# Surrogate-model predictions

Ca6Zr2In13Pd2Pt6 (P-1); ML-r2SCAN; elastic constant (C44): 39 GPa